A fitted model's guesses for real and hypothetical materials (not simulated directly):

ordered Hf0.5Ti0.5Ir (P4/mmm)
functional: ML-r2SCAN
cohesive energy of the solid: 7.29 eV/atom

La-Hf-Pd compound LaHf5Pd4 (P4/mmm)
functional: ML-r2SCAN
cohesive energy of the solid: 5.72 eV/atom

ZnIn2Sn2PdAu (P-1)
functional: ML-r2SCAN
cohesive energy of the solid: 3.05 eV/atom

Ba2GeIr (Amm2)
functional: ML-r2SCAN+rVV10
cohesive energy of the solid: 4.51 eV/atom

C3H5KO4 (P21/c)
functional: ML-r2SCAN+rVV10
cohesive energy of the solid: 4.57 eV/atom

Au3Pd28BiFe2Ga2 (P4/mmm)
functional: ML-r2SCAN
cohesive energy of the solid: 4.16 eV/atom

BiGa2La2Cs3Se9 (Pm)
functional: ML-r2SCAN+rVV10
cohesive energy of the solid: 3.99 eV/atom

zirconium nickel aluminum antimonide Zr2Ni2AlSb (I-42d)
functional: ML-r2SCAN
cohesive energy of the solid: 5.21 eV/atom

scandium titanium telluride Sc3TiTe8 (R-3m)
functional: ML-r2SCAN+rVV10
cohesive energy of the solid: 4.18 eV/atom

Ag2Ca2ThSiO12As2 (C2/c)
functional: ML-r2SCAN
cohesive energy of the solid: 5.33 eV/atom

thallium bismuth telluride Tl3BiTe (P21/m)
functional: ML-r2SCAN
cohesive energy of the solid: 2.38 eV/atom

Y16Bi15AlO48 (P1)
functional: ML-r2SCAN
cohesive energy of the solid: 5.62 eV/atom